Estimates, from a fitted model

Columns: ML-estimated band gap energy [electron-volts]; ML-estimated Debye temperature Θ_D [kelvin]; ML-estimated modulus of rigidity [GPa]; ML-estimated thermal conductivity [W/(cm K)]; ML-estimated highest phonon frequency [THz]
CdGa2SiAs4: 1.5 300 39 0.0493 11.8
Sr6AlN5: 1.5 310 30 0.0191 20.4
RbBa2B3Te7: 1.8 140 9 0.0087 22.9
Eu3GeTe4: 1.4 190 22 0.0117 4.22
Ce0.69Sm0.31O1.9: 3.1 430 78 0.062 16.2
InAg1.75Sb5.175P0.575Se11: 1.1 160 13 0.0055 8.70
Zn2In2HgSe6: 1.5 200 20 0.0127 7.07
KGaGe3Se8: 2.3 190 13 0.0068 9.75
Sr2CeN4: 1.3 360 44 0.0374 29.6
SrMn2NiBi4O15: 1.4 350 58 0.0193 20.5
LiZn1.4Mg0.6GaO4: 4.4 480 45 0.082 21.0
LiHgPS4: 2.9 220 15 0.0107 16.7
Zn1.685In2.21S1.5Se3.5: 2.2 220 19 0.0246 9.89
Ca2Zn2Sb2O: 1.0 260 30 0.0171 11.2
Zn2Bi0.3As1.7S5: 2.0 240 18 0.0102 12.5
Cs3.6Rb0.4HgSe4HO0.5: 1.8 120 7.0 0.00326 29.0